Surrogate-model predictions

R-3m Bi(0001) on I4/mcm CoSn2(110) was studied in estimated r²SCAN+rVV10, where its work per unit area to separate the interface into two free surfaces equals 0.81 J m⁻².
Within estimated r²SCAN+rVV10, a cubic LaMg(110)/tetragonal ZnF2(100) stack (remark: this method failed a lab check: work of separation) is found to have a work per unit area to separate the interface into two free surfaces of 2.62 J m⁻².
Within estimated r²SCAN+rVV10, a cubic Au(100)/monoclinic Ag2ZnSiS4(010) stack (remark: this method failed a lab check: work of separation) is found to have a work per unit area to separate the interface into two free surfaces of 1.03 J m⁻².
Within estimated r²SCAN+rVV10, Cmcm ZrSi2(021) on Fm-3m Co2MnSi(110) is found to have a work per unit area to separate the interface into two free surfaces of 3.25 J m⁻².
Within estimated r²SCAN+rVV10, a cubic Au(100)/trigonal MgBe2N2(10-11) stack (remark: this method failed a lab check: work of separation) is found to have a work per unit area to separate the interface into two free surfaces of 0.99 J m⁻².
a rhombohedral LiPb(10-11)/cubic PbTiO3(100) stack was studied in estimated r²SCAN+rVV10 (remark: this method failed a lab check: work of separation), where its work per unit area to separate the interface into two free surfaces equals 1.75 J m⁻².
a tetragonal HfH2(101)/cubic NiSi2(111) stack was studied in estimated r²SCAN+rVV10, where its work per unit area to separate the interface into two free surfaces equals 2.36 J m⁻².
Within estimated r²SCAN+rVV10, a hexagonal Hf5Si3(10-11)/rhombohedral Bi(0001) stack is found to have a work per unit area to separate the interface into two free surfaces of 1.62 J m⁻².
Within estimated r²SCAN+rVV10, YTaO4(−111) covered by Ir(001) (remark: this method failed a lab check: a work of adhesion's change between two substrates) is found to have a reversible work per unit area to separate the interface into two free surfaces of 1.38 J m⁻².
Within estimated r²SCAN+rVV10, a hexagonal MgB2(0001)/orthorhombic K2PtS2(011) stack (remark: this method failed a lab check: work of separation) is found to have a work per unit area to separate the interface into two free surfaces of 0.74 J m⁻².
Within estimated r²SCAN+rVV10, a trigonal TiSe2(0001)/trigonal BiPO4(0001) stack (remark: this method failed a lab check: work of separation) is found to have a work per unit area to separate the interface into two free surfaces of 0.26 J m⁻².
Within estimated r²SCAN+rVV10, I-42d AgAlTe2(110) on Pnma InSbS3(001) is found to have a work per unit area to separate the interface into two free surfaces of 0.32 J m⁻².
a cubic MgS(100)/hexagonal SrCuAs(10-10) stack was studied in estimated r²SCAN+rVV10, where its work per unit area to separate the interface into two free surfaces equals 0.66 J m⁻².
Fm-3m NaH(100) on F-43m InSb(100) was studied in estimated r²SCAN+rVV10, where its work per unit area to separate the interface into two free surfaces equals 0.44 J m⁻².
a rhombohedral Cs2O(0001)/trigonal SrMg2N2(0001) stack was studied in estimated r²SCAN+rVV10, where its work per unit area to separate the interface into two free surfaces equals 0.25 J m⁻².
Within estimated r²SCAN+rVV10, a tetragonal In(101)/cubic BaSe(100) stack (remark: this method failed a lab check: work of separation) is found to have a work per unit area to separate the interface into two free surfaces of 0.54 J m⁻².